Crystal & Space group & Functional & Result \\
\hline
La4Fe6O15 & Ima2 & ML-r2SCANh & ε_inf 5.2 \\
scandium hafnium tungsten oxide (ScHfWO6) & No. 102 & ML-r2SCAN+U and HSE06 & ε_inf 4.8 \\
zinc zirconium oxide (Zn6ZrO8) & No. 225 & ML-HSE06 & ε_inf 4.1 \\
Be2PbGeP4 & No. 82 & ML-r²SCAN & ε_inf 12 \\
RbNbCuSe8S4 & Immm & ML-HSE06 & ε_inf 6.3 \\
magnesium nickel zinc oxide (Mg14NiZnO16) & No. 47 & ML-r²SCAN & ε_inf 3.3 \\
Fe2TeO6 & No. 5 & ML-r2SCAN+U and HSE06 & ε_inf 4.5 \\
SrMn2AsP & I-42m & ML-r²SCAN & ε_inf 11 \\
Ca6SiGe2O12 & No. 19 & ML-HSE06 & ε_inf 3.0 \\
francium calcium vanadium fluoride (Fr2CaVF6) & No. 225 & ML-HSE06 & ε_inf 2.4 \\
Al2WO6 & Pbcn & ML-HSE06, on the structure from r2SCAN+U & ε_inf 4.3 \\
Cs2Na3P3O10 & No. 6 & ML-HSE06 & ε_inf 2.3 \\
Sr2MgAlN3 & P1 & ML-r²SCAN & clamped-ion permittivity ε_∞ computed with the r2SCAN functional 5.3 \\
copper manganese aluminum selenide (CuMn2AlSe4) & No. 121 & ML-HSE06 & ε_inf 5.8 \\
Sb2SeS2 & No. 12 & ML-HSE06 & ε_inf 10 \\
Sr7Cl2F12 & P-6 & ML-HSE06 & ε_inf 2.4 \\
Y2Ti6Fe8O27 & Fm-3m & ML-r²SCAN & ε_inf 6.5 \\
CdGa4As4Se & R3m & ML-r²SCAN & clamped-ion permittivity ε_∞ computed with the r2SCAN functional 11 \\
Ag2GeSeS2 & Cc & ML-HSE06 & ε_inf 6.9 \\
Y2ErAgSe2S3 & No. 7 & ML-r2SCANh & ε_inf 6.7 \\
PON & P-6 & ML-r²SCAN & clamped-ion permittivity ε_∞ computed with the r2SCAN functional 3.0 \\
Sb2TeSe5 & No. 1 & ML-r2SCAN and r2SCAN+rVV10 & ε_inf 12 \\
Fe8Ge3PbO16 & Aea2 & ML-HSE06 & ε_inf 4.5 \\
KVO(PO4) & No. 62 & ML-HSE06 & ε_inf 2.9 \\